Surrogate-model predictions

formula  space group  system  functional  result
ZrO2  P21/c  Fe migration by the interstitial mechanism, monoclinic, charge +2  ML-HSE06  migration energy 3.03 eV
SiC  F-43m  vacancy-assisted Zr on C sites (with V_C) [+1], 3C  ML-predicted r2SCAN  migration barrier 6.37 eV
GaP  -  Te_P–V_P pair [+2], zinc-blende  surrogate HSE06  migration enthalpy 3.04 eV
CaF2  -  Zr(Ca) diffusing via V(Ca), q = -2, fluorite-type  ML-HSE06  diffusion barrier 2.36 eV